These calculated values have been blurred a little, so none is exact.

In the case of Si on B's site next to a vacancy of B in BN (F-43m), the double acceptor level (-/2-) above E_v from approximate r²SCAN is 2.38 eV.
For P21/c Co2Al9(001) on P63cm YInO3(10-10) (remark: this method failed a lab check: a barrier's change between two metals on one substrate), we find the approximate r2SCAN+rVV10 with HSE06 band edges n-type Schottky barrier height to be about -0.6 eV.
The approximate HSE06 result for the donor level (+/0) below E_c of Sc on Zr's site next to Ti on Zr's site in monoclinic ZrO2 (P21/c) (remark: the host may rearrange around Sc_Zr–Ti_Zr(+1)) is about 5.1 eV.
In the case of a Σ13(510) grain boundary in Cu, second form, with its tight atom taken out, the E_seg per defect from approximate r2SCAN (VASP, on a learned potential's structure, cutoff ev: 450, mesh ang: 32) is about -1.5 eV.
For a system consisting of the In0.4375Al0.3125Ga0.25P–Al0.75In0.25P heterointerface on a (001) GaAs substrate, the approximate HSE06 + spin-orbit coupling conduction band offset E_c(second layer) − E_c(first layer) is about -0.2 eV.
Property: n-type Schottky barrier height; system: Pt on BAs(001) (remark: this method failed a lab check: a barrier's change between two contacts on one III–V crystal; this method failed a lab check: a barrier's change between two nitrides or other such compounds on Si or Ge); approximate r2SCAN with HSE06 band edges value: about 1.2 eV.
Density functional theory with approximate r²SCAN puts the most negative segregation energy for a solid solution of rhenium in cobalt at a temperature of 450 K at about -0.58 eV.
Within approximate HSE06, the transition level (6+/4+) above E_v for the Be_{Al}–C_{N} complex in w-AlN (remark: Be_Al–C_N(+6) can rearrange into a lower defect; Be_Al–C_N(+6) may not be converged; Be_Al–C_N(+4) may not be converged) comes to 0.6 eV.
For the Si0.75Ge0.25/Si(110) heterointerface (remark: the alloy is an ordered stand-in), approximate HSE06 gives the valence band offset E_v(Si0.75Ge0.25) − E_v(Si) as 0.31 eV.
This section concerns R-3m Bi2Se3(0001) on I41/amd ThCl4(100), whose conduction band offset E_c(film) − E_c(substrate) in approximate r2SCAN+rVV10 with HSE06 band edges is about -1.87 eV.
Property: ΔE_seg (bulk Ge → interface); system: O_i at the Ge/Si(001) heterointerface (1.69×10¹⁴ per cm²) (remark: a nearly equal site gives another shift); approximate r²SCAN value: -1.6 eV.
